According to ML-DFT (r2SCAN), YGe2 (R-3c) has a reflectivity at the dip of 51.5 %.